Surrogate-model predictions

Compound; Symmetry; System; Theory; Result
4H-silicon carbide; No. 186; Ru–P complex (Ru_Si–P_C); estimated HSE06; association energy (positive if bound) for P_C (q = +1) + Ru_Si (q = 0) → (P_C–Ru_Si) (q = +1) 0.63 eV
rhombohedral perovskite lanthanum aluminate; -; Sr–Si complex (Sr_La–Si_La); surrogate HSE06; association energy (positive if bound) for Si_La (q = -1) + Sr_La (q = -1) → (Si_La–Sr_La) (q = -2) 0 eV